Within ML-r²SCAN, Mg6Co [Cmcm] is found to have a bulk modulus B of 44.6 GPa.
Within ML-r2SCAN+rVV10, hexagonal ZnTi3CuSn4 [P6/mmm] is found to have a bulk modulus B of 106 GPa.
Within ML-r²SCAN, monoclinic CrSbO5 [P21/c] is found to have a bulk modulus B of 72 GPa.
Within ML-r²SCAN, monoclinic VGaSnMoPd2 [C2] is found to have a bulk modulus B of 154 GPa.
Within ML-r²SCAN, monoclinic La3ScO3 [C2/m] is found to have a bulk modulus B of 79 GPa.
rhombohedral Ra2Ru2O7 [R-3m] was studied in ML-r²SCAN, where its bulk modulus B equals 119 GPa.
Within ML-r²SCAN, Sc3Mo4Si2 [P-62m] is found to have a bulk modulus B of 152 GPa.
Within ML-r²SCAN, orthorhombic ZrAl3AuC4 [Pmm2] is found to have a bulk modulus B of 170 GPa.
Within ML-r²SCAN, tetragonal TiNiPt [I4mm] is found to have a bulk modulus B of 207 GPa.
Within ML-r²SCAN, triclinic SrLa20Al3Co3Pd4 [P1] is found to have a bulk modulus B of 36.1 GPa.
Within ML-r²SCAN, Y3BC2 [Cmcm] is found to have a bulk modulus B of 96 GPa.
Within ML-r²SCAN, hexagonal ZrMn5Ga2Fe7Rh4 [P-6m2] is found to have a bulk modulus B of 146 GPa.